Estimated by a model fitted to DFT

formula & method & remark & work of separation [J/m²] \\
\hline
P42/n Zr3Si(100) on P4/nmm WO3(001) & estimated r2SCAN+rVV10 & this method failed a lab check: work of separation & 3.95 \\
I41/amd Mo2N(001) on Pbcn Rh2S3(100) & estimated r2SCAN+rVV10 & this method failed a lab check: work of separation & 2.43 \\